Machine-learning estimates, not calculations

B1 LaBi(100)/cubic RhSi(111) interface
functional: surrogate r2SCAN+rVV10
work of separation: 2.12 J/m²

R-3m PdCoO2(01-12) on P21/m Pt6Si5(001)
functional: surrogate r2SCAN+rVV10
work of separation: 2.85 J/m²